ML-r2SCAN predicts that a (0001) slab of BaTiIrO6 [P312, No. 149] has a surface energy of 0.7 J/m².
ML-r2SCAN gives a (001) slab of K2(NO3)(N3) [Amm2, No. 38] a surface energy of 0.2 J/m².
ML-r2SCAN gives a (01-12) slab of Tm3PtFe2 [P-3m1, No. 164] a surface energy of 1.3 J/m².
ML-r2SCAN+D4 predicts that a (11-1) slab of Lu2MoO6 [P2/c, No. 13] has a surface energy of 1.1 J/m².